Values estimated by a neural network for possibly hypothetical materials (not simulated directly)

1. tetragonal Ti4VB5(001) surface [I4/m]: ML-r²SCAN work function Φ 3.92 eV
2. hexagonal ZrTi6Sn4(10-10) surface [P63/mmc]: ML-r²SCAN work function Φ 4.42 eV